Predictions of a model fitted to DFT for real and hypothetical materials:

ML-r2SCAN meta-GGA run on Al3N5SnZn in I-4 (remark: without LO-TO splitting) finished: highest zone-center phonon = 746 cm⁻¹
ML-r²SCAN+rVV10 run on BaCaF10Y2 in Cmc21 (remark: without LO-TO splitting) finished: highest zone-center phonon = 494 cm⁻¹
ML-r2SCAN meta-GGA run on anti-ThCr2Si2-type BiLa2O2 (remark: without LO-TO splitting) finished: highest zone-center phonon = 443 cm⁻¹
ML-r²SCAN+rVV10 run on GeSe4Si in Aea2 (remark: without LO-TO splitting) finished: highest zone-center phonon = 458 cm⁻¹
ML-r²SCAN+rVV10 run on SeSr5Te4 in I4/mmm (remark: without LO-TO splitting) finished: highest zone-center phonon = 162 cm⁻¹
ML-DFT (PBEsol) run on CuFe2InS4 in Pmn21 (remark: without LO-TO splitting) finished: highest zone-center phonon = 334 cm⁻¹
ML-r2SCAN meta-GGA run on CuV2O6 in C2/m (remark: without LO-TO splitting) finished: highest zone-center phonon = 934 cm⁻¹
ML-r2SCAN meta-GGA run on K2Li2ThS4 in C2/m (remark: without LO-TO splitting) finished: highest zone-center phonon = 413 cm⁻¹
ML-r2SCAN meta-GGA run on potassium difluoroiodate in P21 (remark: without LO-TO splitting) finished: highest zone-center phonon = 858 cm⁻¹
ML-r2SCAN meta-GGA run on AlInNi2O5 in Cmcm (remark: without LO-TO splitting) finished: highest zone-center phonon = 747 cm⁻¹
ML-r²SCAN+U run on CoMnO6Sn in P42nm (remark: without LO-TO splitting) finished: highest zone-center phonon = 767 cm⁻¹
ML-r²SCAN+rVV10 run on Br6SrU in C2/c (remark: without LO-TO splitting) finished: highest zone-center phonon = 199 cm⁻¹
ML-r²SCAN+rVV10 run on C26H19N3O6 in P-1 (remark: without LO-TO splitting) finished: highest zone-center phonon = 3222 cm⁻¹
ML-r²SCAN+U run on Sr3FeO4 in P21/m (remark: without LO-TO splitting) finished: highest zone-center phonon = 588 cm⁻¹
ML-r²SCANh run on Tl2Si3O7 in P-1 (remark: without LO-TO splitting) finished: highest zone-center phonon = 1161 cm⁻¹
ML-r2SCAN meta-GGA run on ZnCd3Te4 in C222 (remark: without LO-TO splitting) finished: highest zone-center phonon = 175 cm⁻¹
ML-r²SCAN+rVV10 run on KSH in P21/m (remark: without LO-TO splitting) finished: highest zone-center phonon = 2763 cm⁻¹
ML-r²SCAN+U run on TiV2Fe3Se6O4 in C2/c (remark: without LO-TO splitting) finished: highest zone-center phonon = 655 cm⁻¹
ML-r2SCAN meta-GGA run on AmO6Ra2Ta in I4/m (remark: without LO-TO splitting) finished: highest zone-center phonon = 755 cm⁻¹
ML-r²SCAN+rVV10 run on Br3InRb in P-3 (remark: without LO-TO splitting) finished: highest zone-center phonon = 230 cm⁻¹
ML-r2SCAN meta-GGA run on strontium nitride fluoride in R-3m (remark: without LO-TO splitting) finished: highest zone-center phonon = 415 cm⁻¹
ML-r²SCAN+U run on YV2O5 in Pmmn (remark: without LO-TO splitting) finished: highest zone-center phonon = 795 cm⁻¹
ML-r2SCAN meta-GGA run on La5LiS8 in F-43m (remark: without LO-TO splitting) finished: highest zone-center phonon = 319 cm⁻¹
ML-r2SCAN meta-GGA run on CsAgF3 in Pnma (remark: without LO-TO splitting) finished: highest zone-center phonon = 431 cm⁻¹